Surrogate-model predictions

formula	system	method	binding energy (positive if they attract) (between neutral defects) [eV]
β-Si3N4	Al_Si-Ga_Si	ML-estimated HSE06 hybrid DFT	0.31